Estimated by a model fitted to DFT

TiN(001)/MgSiN2(100) (β-NaFeO2 type) interface by ML-estimated r²SCAN+rVV10 (remark: this method failed its lab check) → ideal work of separation (W_sep) 1.5 J m-2
YZn(100) covered by PrPt2(110) by ML-estimated r²SCAN+rVV10 → separation work 3.5 J m-2
Ba3Nb2O8(0001) covered by SrMg(110) by ML-estimated r²SCAN+rVV10 (remark: this method failed a lab check: work of separation) → separation work 0.6 J m-2
W2C(101) covered by Co2FeAl(111) by ML-estimated r²SCAN+rVV10 → separation work 5 J m-2